Crystal; Method; Remark; Predicted Tauc band gap [eV]
amorphous As₂₅Ge₃₂Se₁₇Te₂₆; ML-r²SCAN with HSE06's shift; "a learned potential made the glass; this method failed a lab check"; 0.7
amorphous SiBiOxNy (Si:Bi = 75:25, O:N = 36:64); ML-r²SCAN with HSE06's shift; "a learned potential made the glass; this method failed a lab check"; 3.4
amorphous Ta₀.₅₅Te₀.₃₅Nb₀.₁O₂.₃₂₅; ML-r²SCAN with HSE06's shift; "a learned potential made the glass; this method failed a lab check"; 4.0
amorphous Bi₀.₃₇Ta₀.₂₇P₀.₂₁B₀.₁₅O₁.₉₈; ML-r²SCAN with HSE06's shift; "a learned potential made the glass; this method failed a lab check"; 4.3
amorphous Ge₃₆Se₁₇Te₄₇; ML-r²SCAN with HSE06's shift; "a learned potential made the glass; this method failed a lab check"; 0.6
amorphous SiAlBOxNy (Si:Al:B = 77:15:8, O:N = 70:30); ML-r²SCAN with HSE06's shift; "a learned potential made the glass; this method failed a lab check"; 5.6
amorphous As₁₃S₆Si₁₆Te₆₅; ML-r²SCAN with HSE06's shift; "a learned potential made the glass; this method failed a lab check"; 0.8
amorphous Ge₁₀S₃₈Se₅₂; ML-r²SCAN with HSE06's shift; "a learned potential made the glass; this method failed a lab check"; 1.8